Machine-learning estimates, not calculations

## bixbyite In2O3 in Ia-3, nearest-neighbor pair of a hydrogen atom at an interstitial site and sodium on the indium site
ML-HSE06 results
pair binding energy at total charge -1: 1.39 eV

## β-Ga2O3, O vacancy next to a Ga atom at an interstitial site
surrogate HSE06 results
energy released by the reaction v_O(0) + Ga_i(+1) → v_O–Ga_i(+1): 1.12 eV

## zircon-type ZrSiO4, complex of interstitial Fe and substitutional Y on the Si site at nearest-neighbour separation
estimated HSE06 results
binding energy of the complex formed via Y_Si(-1) + Fe_i(+2) → Y_Si–Fe_i(+1): 1.28 eV

## wurtzite GaN, Ga vacancy in the first coordination shell of an extra C atom between lattice sites
estimated HSE06 results
binding energy (positive if they attract) (v_Ga(-1) + C_i(+1) → v_Ga–C_i(0)): 5.1 eV

## wurtzite BeO, Zr on Be's site next to Zr on Be's site
ML-HSE06 results
remark: shallow levels aren't counted
transition level above valence band (+1/0): 6.22 eV

## 4H-SiC in P63mc, Sc on Si's site next to interstitial N
ML-predicted HSE06 results
complex binding energy for total charge +1: 1.35 eV

## Ge in Fd-3m, Sb_Ge-V_Ge pair [+1], diamond-cubic
ML-predicted r2SCAN results
kinetic barrier to long-range diffusion: 1.04 eV

## h-BN, Ca_B-Ti_B pair
estimated HSE06 results
remark: shallow levels aren't counted
0/-1 transition level relative to the CBM (downward): 1.65 eV